{"formula": "Ta-La-Ti-O glass (cation ratio Ta:La:Ti = 46:32:22)", "xc": "ML-r²SCAN+rVV10", "remark": "a learned potential made the glass", "density (d) [g/cc]": 6.71}
{"formula": "Ti2GdNaO6", "sg": "Pmc21, no. 26", "xc": "ML-r²SCAN+U and HSE06", "static dielectric constant κ": 57.9}
{"formula": "IrNi5Mn2O10", "sg": "P21/c, no. 14", "xc": "ML-r²SCAN+U", "hole mass [m_e]": 3.4}
{"formula": "CeSr4O6", "sg": "R-3c, no. 167", "xc": "ML-r²SCAN+rVV10", "ΔHf [eV per atom]": -3.21}
{"formula": "Li4MnCr3O8", "sg": "C2/m", "xc": "ML-HSE06", "ε∞": 4.25}
{"formula": "Zn(0001) on top of LaOBr(001)", "xc": "ML-r²SCAN+rVV10", "remark": "this method failed a lab check", "interfacial work of separation [J m⁻²]": 0.28}
{"formula": "Bi0.8Ta0.2O1.7 on a 1L-MoS2 substrate", "xc": "ML-r²SCAN with hybrid band edges", "remark": "a learned potential made the glass; this method failed a lab check", "conduction band offset (Bi0.8Ta0.2O1.7 relative to MoS2) [eV]": 1.26}
{"formula": "RhZn2F8", "sg": "C2/m, no. 12", "xc": "ML-r²SCAN", "estimated energy band gap [eV]": 0.43}
{"formula": "MoN2", "sg": "P63/mmc", "case": "interstitial H", "xc": "ML-r²SCAN with HSE06 band edges", "remark": "further charges may be stable", "(0/+) donor level above the valence band [eV]": 1.50}
{"formula": "Sb2P4Se15", "sg": "I4/m, no. 87", "xc": "ML-r²SCAN+rVV10", "electron effective mass [m_e]": 0.94}
{"formula": "Bi(0001)/1L-TiS3 contact", "xc": "ML-r²SCAN+rVV10 with HSE06 band edges", "remark": "this method failed a lab check", "barrier height ΦBn [eV]": 0.24}
{"formula": "MnCl2·2H2O", "sg": "C2/m, no. 12", "case": "calculated at 300 K", "xc": "ML-r²SCAN+U", "isotopically pure lattice thermal conductivity [W m-1 K-1]": 1.85}
{"formula": "ZnBaO2", "sg": "P3121, no. 152", "case": "zinc-site aluminum", "xc": "ML-r²SCAN with HSE06 band edges", "remark": "further charges may be stable", "(0/+) donor level above the valence band [eV]": 3.91}
{"formula": "W3ZrB4(01-15) slab", "sg": "R-3m, no. 166", "xc": "ML-PBEsol", "surface formation energy [J m⁻²]": 2.86}
{"formula": "RuAl(110) on top of Ca-terminated CaTiO3(010)", "xc": "ML-r²SCAN+rVV10 with HSE06 band edges", "barrier height ΦBn [eV]": 0.80}
{"formula": "Sn-Ga-Zn-Zr-O glass (cation ratio Sn:Ga:Zn:Zr = 47:23:16:14)", "xc": "ML-r²SCAN", "remark": "a learned potential made the glass", "DC dielectric constant": 15.0}